Machine-learning estimates, not calculations

alpha-quartz O2Si in P3221, N on the O site adjacent to the O self-interstitial / ML-hybrid DFT (HSE06) (remark: shallow levels aren't counted) / acceptor ionization energy (0/−): 3.78 eV